Estimates for ideal, clean interfaces

ML-estimated r2SCAN+rVV10 run on Fdd2 PtF4(100) on C2/m Ga2O3(100) finished: interface separation energy = 1 J m-2
ML-estimated r2SCAN+rVV10 run on trigonal La2O3(01-11) on a rhombohedral InSe(0001) substrate finished: interface separation energy = 0.39 J m-2
ML-estimated r2SCAN+rVV10 run on TaN(11-20) [P-62m] on an orthorhombic FeAl3Si2(001) substrate finished: interface separation energy = 2.82 J m-2
ML-estimated r2SCAN+rVV10 run on cubic LaCd(110) on a cubic LaRu2(110) substrate finished: interface separation energy = 2.92 J m-2
ML-estimated r2SCAN+rVV10 run on cubic CoAl(110) on a cubic Co2MnGa(111) substrate finished: interface separation energy = 4.33 J m-2
ML-estimated r2SCAN+rVV10 run on Pd(001)/BeAl2O4(100) (remark: this method failed a lab check: a work of adhesion's change between two substrates) finished: work of interfacial separation per unit area = 1.73 J m-2
ML-estimated r2SCAN+rVV10 run on Pm-3m TiIr3(100) on R-3m RbHoS2(11-20) (remark: this method failed a lab check: work of separation) finished: interface separation energy = 1.81 J m-2
ML-estimated r2SCAN+rVV10 run on tetragonal ThOS(001) on an orthorhombic CaCl2(010) substrate finished: interface separation energy = 0.69 J m-2
ML-estimated r2SCAN+rVV10 run on L12 Ni3Si(100) on an AlB2-type ThNi2(0001) substrate finished: interface separation energy = 4.53 J m-2
ML-estimated r2SCAN+rVV10 run on P6/mmm YCu5(10-10) on Fm-3m ScSb(100) finished: interface separation energy = 1.7 J m-2
ML-estimated r2SCAN+rVV10 run on P6/mmm YB2(10-11) on Fm-3m DyH2(111) finished: interface separation energy = 1.76 J m-2
ML-estimated r2SCAN+rVV10 run on P6/mmm ZrB2(0001) on R-3c LaAlO3(0001) (remark: this method failed a lab check: work of separation) finished: interface separation energy = 1.69 J m-2
ML-estimated r2SCAN+rVV10 run on orthorhombic MoO3(100) on a cubic BeSe(110) substrate finished: interface separation energy = 0.56 J m-2
ML-estimated r2SCAN+rVV10 run on anti-K2NiF4-type Ca4P2O(001) on a trirutile-type MgTa2O6(100) substrate finished: interface separation energy = 1.27 J m-2
ML-estimated r2SCAN+rVV10 run on Fm-3m ZrB12(100) on Fm-3m Cu(110) finished: interface separation energy = 3.3 J m-2
ML-estimated r2SCAN+rVV10 run on CuAu(101)/CoSi(110) (remark: this method has passed no lab check, and failed one on pairs that react) finished: work of interfacial separation per unit area = 2.49 J m-2
ML-estimated r2SCAN+rVV10 run on trigonal SiO2(01-11) on an orthorhombic Ba2ZnBi2(010) substrate finished: interface separation energy = 1.05 J m-2
ML-estimated r2SCAN+rVV10 run on orthorhombic ScSi(010) on a tetragonal TaRu(110) substrate finished: interface separation energy = 3.18 J m-2
ML-estimated r2SCAN+rVV10 run on trigonal BaZnO2(10-10) on a monoclinic Ag2SiS3(10-1) substrate finished: interface separation energy = 0.72 J m-2
ML-estimated r2SCAN+rVV10 run on 3C-Ag(111) on a hexagonal VB2(10-12) substrate finished: interface separation energy = 2.44 J m-2
ML-estimated r2SCAN+rVV10 run on tetragonal MoB(001) on a tetragonal NbP(001) substrate finished: interface separation energy = 4.52 J m-2
ML-estimated r2SCAN+rVV10 run on MgCu2-type YNi2(100) on a β-Co(110) substrate finished: interface separation energy = 3.63 J m-2
ML-estimated r2SCAN+rVV10 run on C2/m TiO(20-1) on Pm-3m BaSnO3(100) (remark: this method failed a lab check: work of separation) finished: interface separation energy = 3.19 J m-2
ML-estimated r2SCAN+rVV10 run on Pm-3n V3Sn(110) on Fd-3m Si(110) (remark: this method failed a lab check: work of separation) finished: interface separation energy = 4.9 J m-2